Estimates, from a fitted model

For each compound: ML-estimated thermal conductivity κ [W m⁻¹ K⁻¹]; ML-estimated Debye temperature θ_D [K]
S4Re3F, 2.72 220
Sr4EuFe3Pt3O16, 2.88 380
H2C2S3O8, 2.22 250
LiBrO3, 1.43 320
Sc1.73Yb0.27Si2O7, 5.9 650
DyBiRuWO8, 1.54 320
Gd4Ir2SO9, 2.39 340
FeI3, 1.11 120
ErOSb, 13.5 230
YSe2SbO, 1.65 220
BaGa2SnS6, 0.91 250
BiSeCl, 0.98 150
Be2Nd2O5, 3.08 510
Mg2Ge0.31Si0.69, 3.99 540
K0.85Rb0.15LuW2O8, 2.86 300
As0.1Sb0.9 [Cmce], 6.4 190
Cd0.1Zn0.9S, 6.6 330
GeH4O10Se2, 1.99 350
IrNbSb, 7.0 250
FeGa0.5Si0.5Ni2, 25.2 350
SrNi2Si4 [Fddd], 19.2 460
ZnGeS3, 2.48 270
MgGe7, 15.6 330
CaNi4P2O10, 3.78 580
K2ZrMoO6 [R3], 3.88 490
CsGa(MoO4)2, 2.20 260
K3Ag5GeSe3Te3, 0.311 160
NaAuS2, 1.54 180
Bi3Rh, 6.2 140
Cr2S, 5.7 420
Zn2ZrTeO6, 1.53 360
Mg4PrFe3O10, 4.73 580